* tetragonal NiPd (No. 123), single Ni ↔ Pd site swap, charge: 0: ML-DFT-r2SCAN energy to exchange two nearby atoms 0.2 eV
* tetragonal Se$_3$W$_2$ (No. 88), single W ↔ Se site swap, charge: 0: ML-r2SCAN+rVV10 energy to exchange two nearby atoms 6.8 eV
* tetragonal Co$_2$Si$_3$ (No. 116), single Si ↔ Co site swap, charge: 0: ML-DFT-r2SCAN energy to exchange two nearby atoms 2.7 eV
* Sc2As (Ccce), Sc and As on each other's sites, charge: 0: ML-DFT-r2SCAN energy to exchange two nearby atoms 4.3 eV
* perovskite ErScO3, Sc_Er + Er_Sc antisite pair, charge: 0: ML-DFT-r2SCAN energy to exchange two nearby atoms 1.2 eV
* tetragonal BiO$_2$Sc$_2$ (No. 123), single Bi ↔ Sc site swap, charge: 0: ML-DFT-r2SCAN energy to exchange two nearby atoms 7.0 eV
* Zr6C3Au (R3), C and Au on each other's sites, charge: 0: ML-DFT-r2SCAN energy to exchange two nearby atoms 2.3 eV
* orthorhombic Fr$_2$S$_3$Zr (No. 63), single Fr ↔ Zr site swap, charge: 0: ML-r2SCAN+rVV10 energy to exchange two nearby atoms 3.4 eV
* tetragonal MgNi$_5$Sn$_4$ (No. 123), single Mg ↔ Sn site swap, charge: 0: ML-DFT-r2SCAN energy to exchange two nearby atoms 0.2 eV
* CaMn3O5 (P21/m), Mn and Ca on each other's sites, charge: 0: ML-DFT-r2SCAN energy to exchange two nearby atoms 1.5 eV
* rhombohedral InNi$_3$ (No. 166), single In ↔ Ni site swap, charge: 0: ML-DFT-r2SCAN energy to exchange two nearby atoms 1.1 eV
* triclinic BeHgO$_2$ (No. 1), single Hg ↔ Be site swap, charge: 0: ML-DFT-r2SCAN energy to exchange two nearby atoms 2.2 eV